All results below come from a machine-learned surrogate that estimates what the named method would give; none is a calculation or measurement. Some random noise has been added.

ML-estimated r2SCAN relaxed work of separation (cost per unit area of detaching the film, with the impurity on the more favourable face) for the Sb(0001)/C40-type TaSi2(10-11) junction incorporating 12.2 H atoms per square nanometre (remark: not checked against measurements): about 0.1 J/m².
The short answer is that the ML-estimated HSE06 binding energy for a complex of C occupying one O site and the Pd interstitial at nearest-neighbour separation in rutile TiO2 (remark: all defects neutral) is 2.6 eV.
Our ML-estimated r2SCAN+rVV10 estimate of the relaxed separation energy per unit area for the Pb(001)/ζ-Fe2N-type Mo2C(101) junction incorporating B at 1.20 monolayer coverage (remark: this method has passed no lab check, and failed one on pairs that react) is 1.0 J/m2.
Next is interstitial Al at the plane of contact between Pt2Si and SiGe(001) (remark: an idealized interface), where ML-estimated r2SCAN puts the segregation energy per dopant atom at -2.4 eV.
For a system consisting of a layer of RuAl(110) on a substrate of YF3(001) (β-YF3 structure) with B impurities at 8.0e14 cm⁻² sandwiched between them (remark: not checked against measurements), the ML-estimated r2SCAN interfacial work of separation (both surfaces relaxed, impurity retained by the one that binds it more strongly) is about 0.43 J/m2.
The table lists the ML-estimated HSE06 complex binding energy (sum of the two neutral formation energies minus that of the neutral pair) for Zr on a host lattice site and a substitutional Y atom on neighbouring sites in germanium as 2.6 eV.
Note on a film of Al3Sc(111) on Sn-ended Zr2SnC(0001) (211 MAX structure) with 8.6e14 atoms/cm² of P at the interface (remark: not checked against measurements): interfacial work of separation (both surfaces relaxed, impurity retained by the one that binds it more strongly) with ML-estimated r2SCAN is 0.7 J/m².
ML-estimated HSE06 predicts the defect-pair binding energy (all species neutral, positive for attraction) for the Mn_C substitutional defect and the Zr_C substitutional defect on neighbouring sites in C (Fd-3m) to be 2.1 eV.
Density functional theory with ML-estimated HSE06 puts the interstitial detachment energy (cost of moving the added interstitial far from the cluster, all species neutral) for the complex formed when the Ta interstitial joins the dopant-decorated vacancy S2V in Si at 2.1 eV.
Our ML-estimated HSE06 estimate of the pair dissociation energy (energy needed to split the neutral pair into isolated neutral defects) for substitutional W and an interstitial Na atom in adjacent positions in the Ge lattice is 1.1 eV.
The incremental interstitial binding energy obtained with ML-estimated HSE06 for a vacancy with three Zn on neighbouring lattice sites in Si after capturing Hf at an interstitial site (remark: all defects neutral) is 2.31 eV.
With the ML-estimated r2SCAN functional, the dopant segregation energy (positive if the dopant prefers the semiconductor interior to every interface site) for substitutional Zn on the Si site at the interface between amorphous Ti0.8Si0.2O2 and SiGe(001) (remark: an idealized interface; a learned potential made the glass) works out to about -0.4 eV.
As for rutile-type RuO2(100) covered first with 12.6 atoms of Cl per square nanometre and then with Ni(111) (remark: not checked against measurements), the work of adhesion (energy per area to part the interface into relaxed surfaces, leaving the impurity where the energy is lower) with ML-estimated r2SCAN comes out at 0.61 J/m².
[ML-estimated r2SCAN+rVV10] The relaxed film-substrate work of separation for N-ended tungsten carbide-type TaN(10-12) covered first with O at an areal density of 2.2 nm^-2 and then with Cu(001) (remark: this method has passed no lab check, and failed one on pairs that react) is 1.7 J/m².
The ML-estimated r2SCAN bulk-to-interface segregation energy for the H_i defect at the buried interface of Rh-covered Ge(001) (remark: an idealized interface) is -1.1 eV.
